# Neural-network predictions for materials that may not exist (not calculations)

Cs$_2$Pt(SH)$_6$ [P$\bar{3}$] | ML-r²SCAN+rVV10 | m$_h$*: 2.82 m_0
magnesium tin sulfide Mg$_2$SnS$_4$ [Cmmm] | ML-r²SCAN+rVV10 | m$_h$*: 0.96 m_0
Y$_3$UO$_6$Cl$_3$ [P6$_3$/m] | ML-DFT-r2SCAN | m$_h$*: 1.45 m_0
bismuth nickel oxide Bi$_3$NiO$_6$ [P$\bar{1}$] | ML-r²SCAN+U | m$_h$*: 2.76 m_0
lithium lanthanum gold oxide LiLa$_2$AuO$_6$ [P2$_1$/c] | ML-DFT-r2SCAN | m$_h$*: 3.3 m_0
cadmium phosphide CdP$_3$ [C2/m] | ML-r²SCAN+rVV10 | m$_h$*: 0.46 m_0
Tl$_2$ReBr$_4$Cl$_2$ [P1] | ML-r²SCAN+rVV10 | m$_h$*: 3.3 m_0
sodium silver tin chloride NaAgSn$_2$Cl$_6$ [R3] | ML-r²SCAN+rVV10 | m$_h$*: 2.79 m_0
Y2MgTe4 [C2/m] | ML-r²SCAN+rVV10 | m$_h$*: 0.54 m_0
SrLa$_2$Gd$_2$Ho$_4$BeO$_{14}$ [P$\bar{1}$] | ML-DFT-r2SCAN | m$_h$*: 4.4 m_0
Na$_2$SnGeI$_3$Br$_3$ [P$\bar{1}$] | ML-r²SCAN+rVV10 | m$_h$*: 0.42 m_0
C$_{17}$H$_{14}$NOP [P$\bar{1}$] | ML-r²SCAN+rVV10 | m$_h$*: 10.6 m_0
beryllium copper palladium oxide BeCuPdO$_4$ [Cc] | ML-DFT-r2SCAN | m$_h$*: 4.3 m_0
strontium bismuth ruthenium oxide Sr$_2$BiRuO$_6$ [P2$_1$/c] | ML-DFT-r2SCAN | m$_h$*: 0.85 m_0
Li$_7$Ca$_2$Nb$_8$SeO$_{25}$ [P2$_1$/c] | ML-DFT-r2SCAN | m$_h$*: 9.4 m_0
cesium gallium aluminum chloride CsGaAl$_2$Cl$_8$ [R$\bar{3}$] | ML-r²SCAN+rVV10 | m$_h$*: 6.2 m_0